Estimated by a model fitted to DFT

Compound  Method  Remark  Work of separation (WoS) [J/m2]
hexagonal HfB2(0001)/trigonal CaI2(0001) interface  estimated r2SCAN+rVV10  this method failed a lab check: work of separation  0.4